Formula & Symmetry & System & Method & Remark & Result \\
\hline
bilayer MoAgP$_2$Se$_6$ & - & - & ML-r2SCAN+rVV10 & this method failed a lab check & work of separation W$_{sep}$ 0.271 J/m2 \\
glassy 82.5Al$_2$O$_3$-7.8B$_2$O$_3$-3.9Li$_2$O-5.8SiO$_2$ (mol%) & - & - & ML-r2SCAN+rVV10 & a learned potential made the glass & Young modulus 147 GPa \\
glassy Ga$_{23}$Ge$_{14}$Te$_{63}$ & - & - & ML-r2SCAN+rVV10 & a learned potential made the glass & volumetric mass density 5.36 g/cm³ \\
NiCd2BeTe4 & Pna21 & - & ML-r2SCAN+rVV10 & - & bulk modulus B$_0$ 50.6 GPa \\
P4/nmm SmSF(001)/Fm$\bar{3}$m PbSe(100) heterojunction & - & - & ML-r2SCAN+rVV10 with HSE06 band edges & 4f levels left out & valence band step from the substrate to the film -2.00 eV \\
glassy 34.2In$_2$O$_3$-43GeO$_2$-22.8SiO$_2$ (mol%) & - & - & ML-r2SCAN+rVV10 & a learned potential made the glass & formation energy per atom (E$_{form}$) -1.98 eV per atom \\
Ga4Te3Se & P2/c & (100) surface & ML-r2SCAN+rVV10 & - & γ$_{surf}$ 0.19 J/m2 \\
sodium zinc oxide (Na$_2$Zn$_2$O$_3$) & No. 12 & - & ML-r²SCAN & - & hole effective mass m$_h$* 1.92 m_e \\